Surrogate-model predictions for possibly hypothetical materials (not simulated directly)

[ML-r2SCAN] hexagonal Cr1 Pt5 (#189): wavelength at the reflectance minimum = 451 nm